Within ML-DFT-r2SCAN, La3Mg2CuSi2Pd6 (space group I-4m2) is found to have a reflectance (650 nm) of 56.5 %.
Within ML-r2SCAN shifted to the HSE06 gap, AgErS2 (space group I4_1md) is found to have a direct absorption at 589 nm of 0.0 per μm.
BaNaSrLiBi2S6 (space group P-1) was studied in ML-r2SCAN+rVV10, where its mean sound speed equals 2.44 km/s.
Cd(0001) on a V2O5(001) (shcherbinaite type) substrate was studied in ML-r2SCAN+rVV10, where its spacing equals 2.06 Å.
Within ML-DFT-r2SCAN, Pt3MnNa2 (space group R-3m) is found to have an interband ε2 (1.25 eV) of 33.1.
Hf3Rh4Bi4 (space group Pm) was studied in ML-DFT-r2SCAN, where its lowest plasma frequency equals 1.85 eV.
Within ML-r2SCAN+rVV10, ScMg4La3Sb4Se4 (space group Cm) is found to have a widest phonon gap of 8 cm-1.
Within ML-DFT-r2SCAN, In3RhNi2Y3 (space group P-62m) is found to have a permittivity at 633 nm (ε2) of 16.6.